# Learned estimates of DFT results for real and hypothetical materials

ML-r²SCAN run on orthorhombic In4RuNiSr2 (space group Amm2, No. 38) finished: heat of formation = -0.3 eV atom⁻¹